ML estimates for materials that may not exist (not simulated directly)

[ML-r2SCAN+rVV10 with HSE06 band edges] ML TiS3 in contact with Bi(0001) (remark: this method failed a lab check): Schottky barrier height for electrons = 0.24 eV
[ML-r2SCAN+rVV10 with HSE06 band edges] ML Sb2Te3 in contact with Os(0001) (remark: this method failed a lab check): Schottky barrier height for electrons = -0.22 eV
[ML-r2SCAN+rVV10 with HSE06 band edges] ML ZrSe3 in contact with NiTe2 (remark: this method failed a lab check): Schottky barrier height for electrons = 0.41 eV
[ML-r2SCAN+rVV10 with HSE06 band edges] monolayer SnO on Ta(110) (remark: this method failed a lab check): Schottky barrier height for electrons = 1.60 eV
[ML-r2SCAN+rVV10 with HSE06 band edges] ML GeS in contact with Ir(111) (remark: this method failed a lab check): Schottky barrier height for electrons = 1.02 eV
[ML-r2SCAN+rVV10 with HSE06 band edges] ML MoSSe (S side down) in contact with Al(100) (remark: this method failed a lab check): Schottky barrier height for electrons = 0.39 eV
[ML-r2SCAN+rVV10 with HSE06 band edges] ML PtTe2 in contact with Zr(0001) (remark: this method failed a lab check): Schottky barrier height for electrons = 1.00 eV
[ML-r2SCAN+rVV10 with HSE06 band edges] ML WSe2 in contact with ZrSiS (remark: this method failed a lab check): Schottky barrier height for electrons = 1.35 eV
[ML-r2SCAN+rVV10 with HSE06 band edges] monolayer BiOCl on Hf(0001) (remark: this method failed a lab check): Schottky barrier height for electrons = 0.33 eV
[ML-r2SCAN+rVV10 with HSE06 band edges] ML WSe2 in contact with Cu(100) (remark: this method failed a lab check): Schottky barrier height for electrons = 0.71 eV
[ML-r2SCAN+rVV10 with HSE06 band edges] ML Bi2Se3 in contact with TiC(100) (remark: this method failed a lab check): Schottky barrier height for electrons = -0.68 eV
[ML-r2SCAN+rVV10 with HSE06 band edges] ML InSe in contact with TiTe2 (remark: this method failed a lab check): Schottky barrier height for electrons = 0.92 eV
[ML-r2SCAN+rVV10 with HSE06 band edges] ML MoS2 in contact with Mo(111) (remark: this method failed a lab check): Schottky barrier height for electrons = 0.72 eV
[ML-r2SCAN+rVV10 with HSE06 band edges] ML WS2 in contact with Ta(110) (remark: this method failed a lab check): Schottky barrier height for electrons = 0.84 eV
[ML-r2SCAN+rVV10 with HSE06 band edges] ML InSe in contact with Fe(110) (remark: this method failed a lab check): Schottky barrier height for electrons = 0.65 eV
[ML-r2SCAN+rVV10 with HSE06 band edges] ML SnSe in contact with Re(0001) (remark: this method failed a lab check): Schottky barrier height for electrons = 0.73 eV
[ML-r2SCAN+rVV10 with HSE06 band edges] ML GeSe in contact with TiC(100) (remark: this method failed a lab check): Schottky barrier height for electrons = 1.25 eV
[ML-r2SCAN+rVV10 with HSE06 band edges] monolayer Sb2Te3 on Ru(10-10) (remark: this method failed a lab check): Schottky barrier height for electrons = -0.13 eV
[ML-r2SCAN+rVV10 with HSE06 band edges] ML SnS in contact with Cd(0001) (remark: this method failed a lab check): Schottky barrier height for electrons = 0.73 eV
[ML-r2SCAN+rVV10 with HSE06 band edges] ML WSe2 in contact with ZrSiTe (remark: this method failed a lab check): Schottky barrier height for electrons = 1.43 eV
[ML-r2SCAN+rVV10 with HSE06 band edges] ML GeS in contact with Ni(111) (remark: this method failed a lab check): Schottky barrier height for electrons = 0.93 eV
[ML-r2SCAN+rVV10 with HSE06 band edges] ML WSSe (Se side down) in contact with RhTe2 (remark: this method failed a lab check): Schottky barrier height for electrons = 1.48 eV
[ML-r2SCAN+rVV10 with HSE06 band edges] ML SnO in contact with CoSi2(110) (remark: this method failed a lab check): Schottky barrier height for electrons = 1.59 eV
[ML-r2SCAN+rVV10 with HSE06 band edges] ML SnSe in contact with Cu(100) (remark: this method failed a lab check): Schottky barrier height for electrons = 0.57 eV